Machine-learning estimates, not calculations

{"formula": "m-hafnium oxide", "case": "Ba_Hf–Cr_i pair", "xc": "surrogate HSE06", "complex binding energy for Fermi level at the conduction band minimum (positive = bound) [eV]": -0.23}
{"formula": "diamond cubic silicon", "sg": "Fd-3m, cubic", "case": "C_Si–Si_i pair", "xc": "ML-HSE06", "complex binding energy for Fermi level at the valence band maximum (positive = bound) [eV]": 0.77}
{"formula": "α-gallium nitride", "case": "Mn_Ga–Zr_Ga pair", "xc": "ML-HSE06", "complex binding energy for neutral defects (positive = bound) [eV]": 2.21}
{"formula": "wurtzite aluminum nitride", "sg": "P63mc, hexagonal", "case": "As_N–Mg_Al pair", "xc": "ML-estimated HSE06", "complex binding energy for As_N^{1+} + Mg_Al^{1-} ⇌ (As_N–Mg_Al)^{0} (positive = bound) [eV]": 0.9}